Predictions of a model fitted to DFT for possibly hypothetical materials

crystal	functional	interface energy [J/m²]
Ti3Pd5/silicon(110) Schottky junction	ML-r2SCAN	-0.09
Ti5Sn3/gallium nitride (0001) Schottky junction	ML-r2SCAN	-0.17
niobium monoxide/InAlAs2(110) Schottky junction	ML-r2SCAN	-0.49
cobalt distannide/InAlAs2(110) Schottky junction	ML-r2SCAN	0.69
PtBi on ZnSe(001)	ML-r2SCAN	0.69
calcium digermanide/gallium antimonide (110) Schottky junction	ML-r2SCAN	-0.09
Ti3Sb/germanium(111) Schottky junction	ML-r2SCAN	-0.01
Hf5Si3/InAlAs2(001) Schottky junction	ML-r2SCAN	0.33